Formula	Theory	Work of adhesion W$_{adh}$ for rigid separation [J/m²]
monolayer PdSe$_2$ on a NbC (100) electrode	ML-r2SCAN+rVV10	1.24
monolayer BiOBr on an As (01-12) electrode	ML-r2SCAN+rVV10	0.27